formula & symmetry & case & method & remark & result \\
\hline
1L-PdSe2 on a ZrTe2 electrode & - & - & ML-r2SCAN+rVV10 & - & unrelaxed work of separation 0.26 J/m² \\
Pb2AlTaO6 & Fm-3m & (110) surface & ML-r2SCAN & - & surface energy 1.07 J/m² \\
Ni2PO5 & P21, monoclinic & - & ML-HSE06 & - & electronic permittivity 4.75 \\
Ho4IrHf & R-3m & - & ML-r2SCAN & - & bulk modulus 65 GPa \\
GaNb on amorphous Al2O3 & - & - & ML-r2SCAN & a learned potential made the glass; this method failed a lab check & effective work function 4.17 eV \\
BaNiNpO6 & C2, monoclinic & - & ML-r2SCAN+U & - & mean electron mass 20.2 electron masses \\
monolayer ZrS2 on Ta(110) & - & - & ML-r2SCAN+rVV10 & - & unrelaxed work of separation 3.12 J/m² \\
BaMn2P4 & I4/mmm, tetragonal & - & ML-r2SCAN & - & shear modulus 37.0 GPa \\
Hf4Zn7NiO16 & R-3, rhombohedral & - & ML-r2SCAN & without LO-TO splitting & top optical phonon 696 cm⁻¹ \\
amorphous W-Zr-Ti (39 at.% Zr and 14 at.% Ti, balance W) & - & - & ML-r2SCAN & a learned potential made the glass & formation energy 0.25 eV/atom \\
KZnMoF6 & Imma & - & ML-HSE06 & - & predicted band gap 3.78 eV \\
Li2ThTe3 & P21/m, monoclinic & (0 0 1) surface & ML-r2SCAN+rVV10 & - & ionization potential 4.85 eV \\
Ta3Al & Pm-3n, cubic & (2 1 0) surface & ML-r2SCAN & - & work function 4.21 eV \\
TaIr–c-BN(001) interface & - & - & ML-r2SCAN with HSE06 band edges & this method failed a lab check & electron barrier 3.33 eV \\
Lu2In3P5 & Cmc21, orthorhombic & - & ML-r2SCAN, quasi-harmonic to first order & - & mean linear thermal expansion at 300 K by r2SCAN 7.1 10⁻⁶/K \\
CsNaS & P63/mmc, hexagonal & S diffusion via vacancies, ion charge: -2, path: the easiest & ML-HSE06 on a learned potential's paths & - & migration barrier 1.11 eV \\
Pt3Sn(111) in contact with TaC(001) (rock salt structure) & - & - & ML-r2SCAN+rVV10 & this method failed a lab check & work of separation 2.55 J/m² \\
Sr2Ca2NiH12Ru & P-3m1, trigonal & (10-10) surface, from the bulk band edges & ML-HSE06 & - & ionization potential 4.12 eV \\
Ba24Nb15TeO64 & R3m, rhombohedral & - & ML-r2SCAN & - & energy of formation -3.11 eV per atom \\
CaCd3F8 & Pm-3m & - & ML-HSE06 & - & predicted band gap 5.85 eV \\
CaGa2As2 & R-3m & Pt on As's site & ML-DD-RSH-CAM & further charges may be stable & transition level above valence band (+1/0) 0.01 eV \\
junction between MgS0.125Se0.0625Te0.8125 and Cd0.8125Zn0.1875Te (substrate: ZnTe(001)) & - & - & ML-HSE06 + SOC & this method failed a lab check & hole barrier from the first layer into the second -0.84 eV \\
amorphous La-Al-Si-Ta-O (cation ratio La:Al:Si:Ta = 44:43:10:3) & - & - & ML-HSE06 & a learned potential made the glass & predicted gap with tail states 5.33 eV \\
InGeMn & R-3m, rhombohedral & (0001) surface & ML-r2SCAN+rVV10 & - & surface energy 0.83 J/m² \\
amorphous Al21.5Hf17.6O47.5N13.4 & - & - & ML-r2SCAN+rVV10 & a learned potential made the glass & density 6.63 g/cm³ \\
Rb2Li4Gd4S9 & C2/m, monoclinic & Cl_S defect & ML-r2SCAN+rVV10 with HSE06 band edges & further charges may be stable & transition level above valence band (+1/0) 2.99 eV \\
amorphous Ge14Se69W17 & - & - & ML-r2SCAN with HSE06's shift & a learned potential made the glass; this method failed a lab check & predicted Tauc gap 1.65 eV \\
film of Mg3Sb2(0001) on MgSc2S4(100) & - & - & ML-r2SCAN+rVV10 & this method failed a lab check & work of separation 0.95 J/m² \\
Ba2TiMnO6 & P21/c & - & ML-r2SCAN+U & - & shear modulus 94 GPa \\
junction between In0.75Al0.1875Ga0.0625As0.75Sb0.25 and In0.375Al0.5Ga0.125As (substrate: In0.8125Ga0.1875As(001)) & - & - & ML-HSE06 + SOC & this method failed a lab check & hole barrier from the first layer into the second 0.34 eV \\
Ba8Pt3Sb & R-3m, rhombohedral & (0001) surface & ML-RPBE & - & adsorption energy of CO by RPBE -0.45 eV \\
Mg5Rh6 & Immm, orthorhombic & - & ML-r2SCAN & - & plasma frequency 4.68 eV \\